Surrogate-model predictions

With ML-estimated HSE06, we obtain for substitutional S on the O sublattice next to an O_i interstitial in monoclinic Ga2O3 (remark: shallow levels aren't counted) a 0/-2 thermodynamic level (from VBM) of 3.34 eV.
Calculations on the nearest-neighbour configuration of interstitial H and Sn on the La sublattice in rhombohedral LaAlO3 with estimated HSE06 (remark: shallow levels aren't counted) yield a 0/-2 level relative to the VBM of 4.51 eV.
Calculations on Ga on Si's site next to Sc on Si's site in diamond cubic Si (Fd-3m) with ML-predicted HSE06 (remark: shallow levels aren't counted) yield a position of the 0/-1 level above the VBM of 0.74 eV.
With surrogate HSE06, we obtain for a nearest-neighbor pair of a H_i interstitial and a Cr atom at an interstitial site in diamond (remark: shallow levels aren't counted) a (+1/0) level measured from the valence band maximum of 3.45 eV.